Output of a DFT surrogate

Within ML-r2SCAN meta-GGA, orthorhombic ZrSn₃ in Cmcm is found to have a mean atomic volume of 24.1 Å^3/atom. hexagonal Sc₃InSnMo₃Ru in P6₃/mmc was studied in ML-r2SCAN meta-GGA, where its minimum unscreened plasma frequency equals 2.37 eV.